the Zn0.4375Cd0.5625Se/In0.5Ga0.5As heterojunction (substrate: In0.625Al0.375As(001)) was studied in ML-HSE06 + SOC (remark: this method failed a lab check), where its conduction band offset of In0.5Ga0.5As with respect to Zn0.4375Cd0.5625Se equals -0.23 eV.

Within ML-HSE06 + SOC, the CdS0.875Se0.125/In0.875Al0.125As0.0625P0.9375 heterojunction (substrate: InP(001)) (remark: this method failed a lab check) is found to have a conduction band offset of In0.875Al0.125As0.0625P0.9375 with respect to CdS0.875Se0.125 of 0.37 eV.

the AlP0.5Sb0.5/In0.5Al0.5As heterojunction (substrate: In0.625Al0.375As(001)) was studied in ML-HSE06 + SOC (remark: this method failed a lab check), where its conduction band offset of In0.5Al0.5As with respect to AlP0.5Sb0.5 equals -0.12 eV.

Within ML-HSE06 + SOC, the Hg0.375Zn0.625S/Zn0.375Mg0.625S heterojunction (substrate: GaAs(001)) (remark: this method failed a lab check) is found to have a conduction band offset of Zn0.375Mg0.625S with respect to Hg0.375Zn0.625S of 1.25 eV.

Within ML-HSE06 + SOC, the Ge0.875Sn0.125/Si0.78125Ge0.21875 heterojunction (substrate: Ge0.9Sn0.1(001)) (remark: this method failed a lab check) is found to have a conduction band offset of Si0.78125Ge0.21875 with respect to Ge0.875Sn0.125 of -0.45 eV.

the AlAs0.5625P0.4375/In0.3125Al0.6875As heterojunction (substrate: GaAs(001)) was studied in ML-HSE06 + SOC (remark: this method failed a lab check), where its conduction band offset of In0.3125Al0.6875As with respect to AlAs0.5625P0.4375 equals 0.30 eV.

Within ML-HSE06 + SOC, the InAs/Hg0.3125Cd0.6875Se heterojunction (substrate: GaSb(001)) (remark: this method failed a lab check) is found to have a conduction band offset of Hg0.3125Cd0.6875Se with respect to InAs of 0.00 eV.

the Zn0.875Hg0.125Se/GaAs0.1875Sb0.8125 heterojunction (substrate: In0.6875Al0.3125P(001)) was studied in ML-HSE06 + SOC (remark: this method failed a lab check), where its conduction band offset of GaAs0.1875Sb0.8125 with respect to Zn0.875Hg0.125Se equals 0.37 eV.

Within ML-HSE06 + SOC, the InAs0.8125P0.1875/In0.75Al0.125Ga0.125As0.875P0.125 heterojunction (substrate: InP(110)) (remark: this method failed a lab check) is found to have a conduction band offset of In0.75Al0.125Ga0.125As0.875P0.125 with respect to InAs0.8125P0.1875 of 0.13 eV.

Within ML-HSE06 + SOC, GaAs0.625P0.375/In0.5Ga0.5As on InP(110) (remark: this method failed a lab check) is found to have a conduction band offset of In0.5Ga0.5As with respect to GaAs0.625P0.375 of -0.15 eV.

Within ML-HSE06 + SOC, the Si0.53125Ge0.46875/Ge heterojunction (substrate: Si0.875Sn0.125(001)) (remark: this method failed a lab check) is found to have a conduction band offset of Ge with respect to Si0.53125Ge0.46875 of 0.29 eV.

the ZnSe0.3125Te0.6875/Si0.53125Ge0.46875 heterojunction (substrate: Si0.4375Ge0.5625(001)) was studied in ML-HSE06 + SOC (remark: this method failed a lab check), where its conduction band offset of Si0.53125Ge0.46875 with respect to ZnSe0.3125Te0.6875 equals -0.46 eV.